Estimates from a network trained on simulations for possibly hypothetical materials (not first-principles results):

Q: What does ML-r2SCAN+rVV10 with HSE06 band edges give for I-42d CdGeAs2(100) grown on Pm-3m KMgF3(100)?
A: The VBM of CdGeAs2 relative to KMgF3 is 4.93 eV.

Task: estimate the ML-HSE06+SOC result for the Al0.5Ga0.5As0.125P0.875–Si1−xGex (x = 0.46875) heterointerface, strained to AlAs0.75P0.25 (001) (remark: this method failed a lab check).
Answer: VBM of Al0.5Ga0.5As0.125P0.875 relative to Si0.53125Ge0.46875 -0.74 eV